A fitted model's guesses for possibly hypothetical materials (not first-principles results):

We ran ML-r2SCAN meta-GGA on Cu₄ZnO₃ (P2₁/c) and found that its effective hole mass is 2.09 m_e.
We ran ML-r²SCAN+rVV10 with HSE06 band edges on the NaF (001)–Mo (110) interface and found that its n-type Schottky barrier height is 3.29 eV.
We ran ML-r²SCAN+rVV10 with HSE06 band edges on monolayer BiOCl on Os(0001) (remark: this method failed a lab check) and found that its n-type Schottky barrier height is -0.11 eV.
We ran ML-HSE06 hybrid DFT on Nb₄Si₄Ir₃Pt (P6̄m2) and found that its predicted electronic band gap is 0.00 eV.
We ran ML-r²SCAN with HSE06 band edges on a Se_I center in Y₃O₄I (Cmcm) (remark: further charges may be stable) and found that its trap level E_t − E_v (0/−) is 1.58 eV.
When Mo₃As₂P₄O₂₄ (P2₁) is calculated with ML-r2SCAN meta-GGA (remark: without LO-TO splitting), the highest optical phonon frequency at Γ is 1258 cm^-1.
When Al0.125Ga0.875As0.8125Sb0.1875/Zn0.6875Cd0.3125S0.125Se0.625Te0.25 on InSb(001) is calculated with ML-HSE06 + SOC (remark: this method failed a lab check), the valence band offset ΔE_v (positive if lower in the second layer) is 0.67 eV.
When O migration by the interstitial mechanism in Ce2SbO2 (I4/mmm) (path: the easiest) is calculated with ML-r²SCAN on a learned potential's paths, the migration barrier is 0.46 eV.
We ran ML-r²SCAN+rVV10 on the NiGe (011)–Au (111) interface (remark: this method failed a lab check) and found that its interface separation energy is 2.03 J/m2.
When Ni8Pt2Si (C2/m) is calculated with ML-HSE06 hybrid DFT, the predicted electronic band gap is 0.00 eV.
We ran ML-r²SCAN+U on Te₆S₃O₂₀ (Pmn2₁) and found that its CBM effective mass is 2.37 m_e.
When BaO (100) on CuGaSe₂ (110) is calculated with ML-r²SCAN+rVV10 with HSE06 band edges, the valence band offset ΔE_v (positive if lower in the substrate) is -0.74 eV.
When Ga₆B₃Te₃P₄ (P3̄m1) is calculated with ML-r2SCAN meta-GGA, the isotopically pure average lattice thermal conductivity at room temperature (r2SCAN, BTE) is 25.5 W/(m·K).
When a Sb₆Se(0 1 1) slab (P1̄) is calculated with ML-r2SCAN meta-GGA, the work function Φ is 4.45 eV.
We ran ML-r²SCAN+rVV10 on RhSb₃Se₈ (Fm3̄m) (remark: without LO-TO splitting) and found that its highest optical phonon frequency at Γ is 230 cm^-1.
We ran ML-r²SCAN+rVV10 on a two-layer Ni(SH)₂ slab (remark: this method failed a lab check) and found that its separation energy per unit area is 0.445 J/m2.